# Values estimated by a neural network for known or invented materials (not calculations)

[ML-HSE06] Cs2RbCo(CN)6 in P2_1/c: high-frequency dielectric constant = 2.33
[ML-r²SCAN+rVV10] amorphous Hf96As4 oxide (remark: a learned potential made the glass): ΔEf = -3.66 eV per atom
[ML-r²SCAN+rVV10] CaSiGeSe5 (001) surface in I222, from the bulk band edges: ionization potential = 6.00 eV
[ML-r²SCAN+rVV10 with HSE06 band edges] cubic TiW (110) [bcc (110)] on a cubic La2O3 (110) substrate (remark: this method failed a lab check): φBn = 0.83 eV
[ML-r²SCAN+rVV10] bilayer GeTe (remark: this method failed a lab check): interfacial work of separation = 0.343 J/m2
[ML-r²SCAN] FeCo2AlO in P4/mmm: modulus of elasticity in shear = 100 GPa
[ML-r²SCAN] Cs2Ca(TeSe3)2 in R-3m: effective mass of a hole (m*h) = 0.94 m₀
[ML-r²SCAN with HSE06 band edges] LiMgAlS3 in Cc, S_Li, at the chemical potential limit most favorable to the defect (remark: further charges may be stable): defect formation energy E^f for a mid-gap Fermi level = 1.66 eV
[ML-r²SCAN+rVV10] ThTe2I2 bilayer (remark: this method failed a lab check): interfacial work of separation = 0.214 J/m2
[ML-r²SCAN+rVV10] HgGa2S2 in P63/mmc, neutral Ga vacancy, Ga-rich: energy of formation = 2.90 eV
[an ML model of the study of a defect (r²SCAN+rVV10, against HSE06's band edges)] Ag2CdSnTe3S in Cm, interstitial Mg (remark: further charges may be stable): defect formation energy for a midgap Fermi level, minimized over the allowed atomic chemical potentials = 2.00 eV
[ML-r²SCAN] ScIn2AlS6 in C2/c: effective mass of a hole (m*h) = 1.21 m₀